About these data: all values are estimated by a machine-learned model of the named method and are neither calculated nor measured. Some random noise has been added.

Turning to the first-neighbour pair formed by a single Hf interstitial and Sn substituting for Si in zircon, ZrSiO4, the surrogate HSE06 pair binding energy (neutral charge states, negative if unbound) amounts to about 3.1 eV.
Modelling Bi at a site normally held by F and substitutional vanadium on the Ca site on neighbouring sites in CaF2 (Fm-3m) (remark: all defects neutral) with surrogate HSE06, one finds that the defect-pair binding energy is 5.42 eV.
This section concerns a defect pair in monolayer WSe2 with one W atom adsorbed on the sheet next to the Au_W substitutional defect, whose binding energy (energy released when two neutral defects form a neutral pair) in surrogate HSE06 is 4.06 eV.
Surrogate HSE06 | a single S interstitial adjacent to the Hf interstitial in rutile GeO2 (remark: all defects neutral) | pair binding energy | 1.3 eV
At the surrogate HSE06 level, the pair binding strength (energy by which the neutral pair lies below its separate neutral constituents) for N occupying one Sb site and C occupying one Ga site on neighbouring sites in GaSb (F-43m) is about 0.5 eV.
As for the Cl-on-Te substitution in the first coordination shell of an interstitial O atom in zinc-blende ZnTe, the pair binding strength (energy by which the neutral pair lies below its separate neutral constituents) with surrogate HSE06 comes out at 2.2 eV.
Surrogate HSE06 puts the pairing energy (isolated neutral defects minus neutral pair, positive if bound) for a single O interstitial directly beside As on the O sublattice in monoclinic ZrO2 at 3.2 eV.
In this work, the defect binding energy (pair and separate parts all uncharged, positive means bound) for the Te_O substitutional defect adjacent to In substituting for Ce in fluorite CeO2 at the surrogate HSE06 level is 2.2 eV.
Surrogate HSE06 binding energy (drop in energy from two distant neutral defects to one neutral pair) for polar orthorhombic HfO2 containing Se occupying one O site and interstitial Sc as nearest neighbours: 0.1 eV.
The table lists the surrogate HSE06 binding energy for a pair of adjacent defects in ZrO2 (P21/c) comprising an interstitial Pd atom and Na on the Zr sublattice (remark: all defects neutral) as 6.4 eV.
This section concerns bixbyite Sc2O3 containing the Ru-on-Sc substitution and the Sb-on-Sc substitution as nearest neighbours, whose neutral-pair binding energy in surrogate HSE06 is about 0.6 eV.
With surrogate HSE06, the binding energy (drop in energy from two distant neutral defects to one neutral pair) for Ba on the C sublattice in the first coordination shell of Ge on a host lattice site in diamond is -0.8 eV.
Using surrogate HSE06, we find that the binding energy (energy released when two neutral defects form a neutral pair) for ZnS (F-43m) containing the La_Zn substitutional defect and interstitial Ti as nearest neighbours is 0.21 eV.
With surrogate HSE06, the defect binding energy (pair and separate parts all uncharged, positive means bound) for one Hf atom in place of a host Ca atom and interstitial N in adjacent positions in the CaF2 (Fm-3m) lattice is 6.0 eV.
For an interstitial W atom immediately neighbouring one Ti atom in an interstitial position in SiC (F-43m), the binding energy (cost of moving the two defects far apart, all species neutral) at the surrogate HSE06 level of theory is 3.03 eV.
Next is the first-neighbour pair formed by a vacancy on the O sublattice and Mo occupying one Hf site in HfSiO4, where surrogate HSE06 puts the pairing energy (isolated neutral defects minus neutral pair, positive if bound) at about 3.19 eV.
